These calculated values have been blurred a little, so none is exact

Task: estimate the approximate HSE06 result for F on C's site next to N on C's site in 4H-SiC [P63mc].
Answer: complex binding energy (F_C (q = -1) + N_C (q = +1) ⇌ (F_C–N_C) (q = 0), energy cost of separating the pair) 1.46 eV

Q: What does approximate HSE06 give for Al on Zn's site next to Al on Zn's site in InGaZnO4 [P2/m] (an ordered alloy)?
A: The complex binding energy (Fermi energy at the conduction band edge, energy cost of separating the pair) is -0.46 eV.